Predictions of a model fitted to DFT for real and hypothetical materials:

LaGa3O6 [Pbcn], point defect La_{i}, in the growth that favours it most
functional: ML-r2SCAN with HSE06 band edges
remark: further charges may be stable
ΔH_f (E_F = E_VBM + E_g/2): 3.83 eV

gadolinium oxyfluoride (GdOF) [P21/c], point defect V_{F}, in the growth that favours it most
functional: ML-r2SCAN with HSE06 band edges
remark: further charges may be stable
ΔH_f (E_F = E_VBM + E_g/2): -0.47 eV

Ga4GeO8 [C2/m], point defect V_{Ga}, in the growth that favours it most
functional: ML-r2SCAN with HSE06 band edges
remark: further charges may be stable
ΔH_f (E_F = E_VBM + E_g/2): 4.71 eV

BaCuInP2 [C2/m], point defect P_{In}, in the growth that favours it most
functional: ML-r2SCAN+rVV10 with HSE06 band edges
remark: further charges may be stable
ΔH_f (E_F = E_VBM + E_g/2): 1.62 eV

LaHfSbO6 [R-3m], point defect La_{Sb}, in the growth that favours it most
functional: ML-r2SCAN with HSE06 band edges
remark: further charges may be stable
ΔH_f (E_F = E_VBM + E_g/2): 2.63 eV

perovskite calcium tin oxide, point defect Ta_{Sn}, in the growth that favours it most
functional: ML-r2SCAN with HSE06 band edges
remark: further charges may be stable
ΔH_f (E_F = E_VBM + E_g/2): -1.12 eV

defect chalcopyrite zinc aluminum telluride, point defect Li_{Zn}, in the growth that favours it most
functional: ML-r2SCAN+rVV10 with HSE06 band edges
remark: further charges may be stable
ΔH_f (E_F = E_VBM + E_g/2): -0.08 eV

SrLaMgTaO6 [Pc], point defect Ca_{La}, in the growth that favours it most
functional: ML-r2SCAN with HSE06 band edges
remark: further charges may be stable
ΔH_f (E_F = E_VBM + E_g/2): -0.42 eV

cubic calcium fluoride, point defect Ba_{Ca}, in the growth that favours it most
functional: ML-r2SCAN with HSE06 band edges
remark: further charges may be stable
ΔH_f (E_F = E_VBM + E_g/2): 1.03 eV

Ba3Nb2O2(PO4)4 [P-1], point defect Ti_{Nb}, in the growth that favours it most
functional: ML-r2SCAN with HSE06 band edges
remark: further charges may be stable
ΔH_f (E_F = E_VBM + E_g/2): 0.12 eV

Cu2MgGeCl2S2 [Fmm2], O on Cl's site, in the growth that favours it most
functional: ML-r2SCAN with HSE06 band edges
remark: further charges may be stable
ΔH_f (E_F = E_VBM + E_g/2): 1.24 eV

Ba4Hf3O10 [I4/mmm], point defect F_{O}, in the growth that favours it most
functional: ML-r2SCAN with HSE06 band edges
remark: further charges may be stable
ΔH_f (E_F = E_VBM + E_g/2): -1.12 eV